Estimates, from a fitted model

For each compound: ML-estimated band-gap energy [electronvolts]; ML-estimated Young's modulus [GPa]
Sr3Si2Ag2Se8, 2.42, 53
InAg1.75Sb5.75Se10.3S0.7, 1.05, 36
Sr3Er2B3.94Cr0.06O12, 4.79, 130
Sr3SSe2, 3.86, 77
CrIn2Cl2O11, 3.45, 32
BiTe0.95Se0.05Cl, 0.70, 30
W0.28S0.72O2, 3.22, 31
Zn6Rb5Br2, 2.14, 20